Read every value below as a machine-learned estimate of what the stated method would give, not as a calculation or measurement. Some random noise has been added.

Property: energy of segregation (dopant at the optimal interface site minus dopant in the semiconductor); system: a single Pt interstitial at the buried interface of Sc3Si5 (AlB2 type with ordered vacancies)-covered Si(001) (remark: an idealized interface); ML-predicted r2SCAN value: about -3.31 eV.
The table lists the ML-predicted r2SCAN best-site segregation energy for P at a site normally held by Si where YIn3 meets Si(110) (remark: an idealized interface) as -1.3 eV.
The ML-predicted r2SCAN result for the best-site segregation energy (interface minus semiconductor interior) of C occupying one Si site located at the Si(001)/GdSi2 boundary (remark: an idealized interface) is about -0.9 eV.
ML-predicted r2SCAN | the Hf2Cu/Si(001) heterointerface hosting Be at a site normally held by Si (remark: an idealized interface) | best-site segregation energy | about -1.86 eV
